Estimates, from a fitted model

Table. ML-estimated mean atomic volume [Å³/atom].
Mn2Al: 12.41
Na3HoP2: 21.9
NbCeClO4: 15.77
Cs1.7Rb0.3PdC2: 29.0
Mn2Sn7Se2O7: 19.34
LaPCuS: 19.68
tetragonal Cr0.96Ti0.04CoPt2 (space group P4/mmm): 13.66
Pr6Yb3S14: 23.1
Si2Ge3V6O25: 13.59
MoCs3N3: 25.8
AgCsF4: 19.52
SrSiPd2: 20.6
FeMnB4: 7.74
Ti0.9V0.1H1.5: 8.08
Gd4Na2Rb2P2O13: 14.24
CdRb2C4N4: 25.5
monoclinic Bi4CuEr2O10 (space group P21/c): 14.72
B11SiBr11: 22.8
Cs3Si4Au: 34.3
AlSi12O5: 17.17
Na2MnCrCl7: 23.6
NbSrNaO4: 14.41
Bi4CoBr4: 32.0
Ce2Mo3O12: 15.55